Machine-learning estimates for real and hypothetical materials:

- Sc5Ta2Si3Mo3N2 [P-62m, No. 189]: ML-r2SCAN plasma frequency 2.37 eV
- Ba2Pb(OH)6 [R-3, No. 148]: ML-r2SCAN (remark: without LO-TO splitting) top optical phonon 3674 cm-1
- MnP2S4 [Fd-3m, No. 227], Mn–P antisite pair, charge: 0: ML-r2SCAN energy to exchange two nearby atoms 1.28 eV
- MgO–SiO$_{2}$–TiO$_{2}$ glass (48 mol% MgO, 44 mol% SiO$_{2}$, 8 mol% TiO$_{2}$): ML-r2SCAN (remark: a learned potential made the glass) estimated gap with tail states 3.36 eV